Surrogate-model predictions

formula  space group  system  functional  migration barrier [eV]
GaAs  F-43m  Al migration by the interstitial mechanism, zinc-blende, charge 0  estimated HSE06  1.17
ZnTe  F-43m  In migration by the interstitial mechanism, zinc-blende, charge +1  ML-predicted r2SCAN  1.05
Co  P63/mmc  Ni migration by the vacancy mechanism, hcp, on Co's site, paired with a vacancy of Co  estimated r2SCAN  0.81
zinc blende AlAs  -  $\mathrm{Au_{i}}$ migration, singly negative  estimated r2SCAN  0.72
ZrO2  P42/nmc  Ru migration by the interstitial mechanism, tetragonal, charge +1  estimated r2SCAN  2.14
Y3Al5O12  Ia-3d  Hf migration by the interstitial mechanism, garnet, charge +4  estimated HSE06  1.61
wurtzite AlN  -  diffusion of the $\mathrm{Li_{Al}}$-$\mathrm{Va_{Al}}$ complex, net charge -5  ML-estimated r2SCAN  2.2
hexagonal BN  -  diffusion of the $\mathrm{Cl_{N}}$-$\mathrm{Va_{N}}$ complex, singly positive  ML-r2SCAN  5.91
wurtzite BeO  -  diffusion of the $\mathrm{Ga_{Be}}$-$\mathrm{Va_{Be}}$ complex, singly negative  estimated r2SCAN  1.98
bixbyite In$_{2}$O$_{3}$  -  $\mathrm{Ga_{i}}$ migration, triply positive  surrogate HSE06  1.04
α-quartz SiO$_{2}$  -  $\mathrm{H_{i}}$ migration, singly negative  ML-predicted r2SCAN  0.75
4H-SiC  -  diffusion of the $\mathrm{In_{Si}}$-$\mathrm{Va_{Si}}$ complex, doubly negative  estimated r2SCAN  3.57
rutile TiO$_{2}$  -  $\mathrm{Bi_{i}}$ migration, net charge +5  estimated HSE06  1.76
fcc Ag  -  diffusion of the $\mathrm{K_{Ag}}$-$\mathrm{Va_{Ag}}$ complex  estimated r2SCAN  1.19
Si2N2O  Cmc21  Be migration by the interstitial mechanism, orthorhombic, charge 0  surrogate r2SCAN  1.2
bulk 2H-WS$_{2}$  -  $\mathrm{In_{i}}$ migration, singly positive  surrogate r2SCAN  1.43
Si3N4  P63/m  Zr migration by the interstitial mechanism, β-phase, charge +1  ML-estimated r2SCAN  0.92
BAs  F-43m  Zr migration by the interstitial mechanism, zinc-blende, charge +1  ML-predicted r2SCAN  2.98
SnO  P4/nmm  Cr migration by the interstitial mechanism, tetragonal, charge 0  estimated HSE06  0.91
zinc blende ZnS  -  diffusion of the $\mathrm{I_{S}}$-$\mathrm{Va_{S}}$ complex, singly positive  estimated r2SCAN  2.6
ZrSiO4  I41/amd  Ni migration by the interstitial mechanism, zircon-type, charge +1  ML-predicted r2SCAN  0.37
polar orthorhombic HfO$_{2}$  -  $\mathrm{B_{i}}$ migration, triply negative  surrogate r2SCAN  1.35
bixbyite Y$_{2}$O$_{3}$  -  $\mathrm{P_{i}}$ migration, net charge +5  surrogate r2SCAN  2.75
rock salt TiC  -  diffusion of the $\mathrm{F_{Ti}}$-$\mathrm{Va_{Ti}}$ complex  ML-estimated r2SCAN  4.6